FrK3Te2H8O12(001) surface (P-1, triclinic)
functional: ML-DFT (r2SCAN)
ionization potential: 5.74 eV